{"formula": "silicon phosphide", "sg": "Cmc2_1", "case": "Vac_{P}", "xc": "ML-r²SCAN+rVV10 with HSE06 band edges", "remark": "further charges may be stable", "(0/-1) thermodynamic transition level above the valence band edge [eV]": 0.7}
{"formula": "ordered Ta0.75Nb0.25CoO3", "sg": "C2/m", "case": "Vac_{Co}", "xc": "ML-r²SCAN with HSE06 band edges", "remark": "further charges may be stable", "(0/-1) thermodynamic transition level above the valence band edge [eV]": 0.5}
{"formula": "Ga2AgAsSe2", "sg": "I-4m2", "case": "N_{Se}", "xc": "ML-HSE06", "remark": "further charges may be stable", "(0/-1) thermodynamic transition level above the valence band edge [eV]": 0.3}
{"formula": "Al2ZnGeN4", "sg": "Pmn2_1", "case": "N_{i}", "xc": "ML-DD-RSH-CAM", "remark": "further charges may be stable", "(0/-1) thermodynamic transition level above the valence band edge [eV]": 3.5}
{"formula": "ordered Mg0.5Zn0.5S", "sg": "P-4m2", "case": "P_{S}", "xc": "ML-r²SCAN with HSE06 band edges", "remark": "further charges may be stable", "(0/-1) thermodynamic transition level above the valence band edge [eV]": 1.6}
{"formula": "ScAgBaSe3", "sg": "P2_1/m", "case": "N_{Se}", "xc": "ML-HSE06", "remark": "further charges may be stable", "(0/-1) thermodynamic transition level above the valence band edge [eV]": 0.0}
{"formula": "Ba3Te2O9", "sg": "P6_3/mmc", "case": "Cs_{Ba}", "xc": "ML-r²SCAN with HSE06 band edges", "remark": "further charges may be stable", "(0/-1) thermodynamic transition level above the valence band edge [eV]": 1.0}
{"formula": "Ba5Ge2N6", "sg": "C2/c", "case": "interstitial Ge", "xc": "ML-r²SCAN with HSE06 band edges", "remark": "further charges may be stable", "(0/-1) thermodynamic transition level above the valence band edge [eV]": 1.7}
{"formula": "Ga2SiSe", "sg": "I-42d", "case": "B_{Si}", "xc": "ML-DD-RSH-CAM", "remark": "further charges may be stable", "(0/-1) thermodynamic transition level above the valence band edge [eV]": 0.0}
{"formula": "ZnAg2GeS4", "sg": "I-4", "case": "N_{S}", "xc": "ML-DD-RSH-CAM", "remark": "further charges may be stable", "(0/-1) thermodynamic transition level above the valence band edge [eV]": 1.0}
{"formula": "ZnSiAs2", "sg": "I-42d", "case": "As vacancy", "xc": "ML-HSE06", "remark": "further charges may be stable", "(0/-1) thermodynamic transition level above the valence band edge [eV]": 0.6}
{"formula": "MgCu2SiSe2S2", "sg": "Fmm2", "case": "Al_{Mg}", "xc": "ML-DD-RSH-CAM", "remark": "further charges may be stable", "(0/-1) thermodynamic transition level above the valence band edge [eV]": 2.7}
{"formula": "Ba2Sc2Te5", "sg": "Pnma", "case": "Sc on Te's site", "xc": "ML-DD-RSH-CAM", "remark": "further charges may be stable", "(0/-1) thermodynamic transition level above the valence band edge [eV]": 1.3}
{"formula": "SiGe3O8", "sg": "Immm", "case": "Ge vacancy", "xc": "ML-r²SCAN with HSE06 band edges", "remark": "further charges may be stable", "(0/-1) thermodynamic transition level above the valence band edge [eV]": 1.6}
{"formula": "ordered Ba0.5Sr0.5LiOCl", "sg": "P4mm", "case": "Vac_{O}", "xc": "ML-DD-RSH-CAM", "remark": "further charges may be stable", "(0/-1) thermodynamic transition level above the valence band edge [eV]": 6.4}
{"formula": "Ga2SbAs", "sg": "I-42d", "case": "C on Sb's site", "xc": "ML-r²SCAN+rVV10 with HSE06 band edges", "remark": "further charges may be stable", "(0/-1) thermodynamic transition level above the valence band edge [eV]": 0.0}
{"formula": "CoN4", "sg": "C222_1", "case": "B_{N}", "xc": "ML-HSE06", "remark": "further charges may be stable", "(0/-1) thermodynamic transition level above the valence band edge [eV]": 1.3}
{"formula": "lithium hexafluoroarsenate", "sg": "R-3", "case": "Vac_{Li}", "xc": "ML-r²SCAN with HSE06 band edges", "remark": "further charges may be stable", "(0/-1) thermodynamic transition level above the valence band edge [eV]": 2.6}
{"formula": "stillwellite-type barium borophosphate", "case": "N_{O}", "xc": "ML-r²SCAN with HSE06 band edges", "remark": "further charges may be stable", "(0/-1) thermodynamic transition level above the valence band edge [eV]": 2.3}
{"formula": "Pb2SrSeS2", "sg": "Immm", "case": "Sr_{Se}", "xc": "ML-r²SCAN+rVV10 with HSE06 band edges", "remark": "further charges may be stable", "(0/-1) thermodynamic transition level above the valence band edge [eV]": 1.2}
{"formula": "DyB2O4I", "sg": "P4/mmm", "case": "Os_{B}", "xc": "ML-r²SCAN with HSE06 band edges", "remark": "further charges may be stable; 4f levels left out", "(0/-1) thermodynamic transition level above the valence band edge [eV]": 2.5}
{"formula": "Sr2P2S6", "sg": "P2_1/c", "case": "N_{S}", "xc": "ML-r²SCAN+rVV10 with HSE06 band edges", "remark": "further charges may be stable", "(0/-1) thermodynamic transition level above the valence band edge [eV]": 1.3}
{"formula": "hafnium diselenide", "sg": "P-3m1", "case": "Al_{Hf}", "xc": "ML-HSE06", "remark": "further charges may be stable", "(0/-1) thermodynamic transition level above the valence band edge [eV]": 0.0}
{"formula": "Ta2Mg2CuO8", "sg": "C2/c", "case": "Vac_{Ta}", "xc": "ML-r²SCAN with HSE06 band edges", "remark": "further charges may be stable", "(0/-1) thermodynamic transition level above the valence band edge [eV]": 1.5}
{"formula": "Ca5As3F", "sg": "I4/mcm", "case": "Pd_{As}", "xc": "ML-DD-RSH-CAM", "remark": "further charges may be stable", "(0/-1) thermodynamic transition level above the valence band edge [eV]": 0.9}
{"formula": "Cu2CdSiSeS3", "sg": "Cm", "case": "In on Cd's site", "xc": "ML-DD-RSH-CAM", "remark": "further charges may be stable", "(0/-1) thermodynamic transition level above the valence band edge [eV]": 2.3}
{"formula": "Al2SiO5", "sg": "Pnnm", "case": "Ti on Al's site", "xc": "ML-HSE06", "remark": "further charges may be stable", "(0/-1) thermodynamic transition level above the valence band edge [eV]": 6.0}
{"formula": "Ca3Ge4", "sg": "P63/m", "case": "Al on Ge's site", "xc": "ML-r²SCAN with HSE06 band edges", "remark": "further charges may be stable", "(0/-1) thermodynamic transition level above the valence band edge [eV]": 0.3}
{"formula": "TiCr4Al3O12", "sg": "R-3", "case": "O_{Ti}", "xc": "ML-r²SCAN with HSE06 band edges", "remark": "further charges may be stable", "(0/-1) thermodynamic transition level above the valence band edge [eV]": 1.6}
{"formula": "Mg3Ca6P2N4", "sg": "P-3", "case": "Ca_{i}", "xc": "ML-r²SCAN with HSE06 band edges", "remark": "further charges may be stable", "(0/-1) thermodynamic transition level above the valence band edge [eV]": 2.3}
{"formula": "CdAg4Si2S7", "sg": "Cc", "case": "Ga_{Si}", "xc": "ML-r²SCAN with HSE06 band edges", "remark": "further charges may be stable", "(0/-1) thermodynamic transition level above the valence band edge [eV]": 0.2}
{"formula": "alumina", "sg": "Pna2_1", "case": "C_{O}", "xc": "ML-HSE06", "remark": "further charges may be stable", "(0/-1) thermodynamic transition level above the valence band edge [eV]": 3.1}